ML-r2SCAN+rVV10 with HSE06 band edges predicts that P63/mmc PtSn(10-10) on Fm-3m CdO(100) (remark: this method failed a lab check) has an electron barrier height of -0.89 eV.

ML-r2SCAN+rVV10 with HSE06 band edges predicts that a film of α-Ti₃AlC₂(0001) on monoclinic Cu₂SiSe₃(010) (remark: this method failed a lab check) has an electron barrier height of 0.29 eV.